Estimates for ideal, clean interfaces

Within ML-r²SCAN+rVV10, Fm-3m YH2(111) on C2/m NbAs2(001) is found to have a work of separation (WoS) of 2.3 J m-2.
Within ML-r²SCAN+rVV10, ScAl3(100) deposited on Ta2B(001) is found to have a work of separation (WoS) of 4.2 J m-2.